# ML estimates (not first-principles results)

[ML-r2SCAN meta-GGA] crystalline Ta3ZrC4/HfSiO4 interface, with 2 interfacial O atoms per nm² (remark: a learned potential made the glass; this method failed a lab check): WF_eff = 5.10 eV
[ML-r2SCAN meta-GGA] CdTc/Al2O3 interface (remark: a learned potential made the glass; this method failed a lab check): WF_eff = 3.88 eV
[ML-r2SCAN meta-GGA] TiHf on amorphous HfSiO4 (remark: a learned potential made the glass; this method failed a lab check): WF_eff = 3.94 eV
[ML-r2SCAN meta-GGA] TiLa/HfSiO4 interface (remark: a learned potential made the glass; this method failed a lab check): WF_eff = 3.67 eV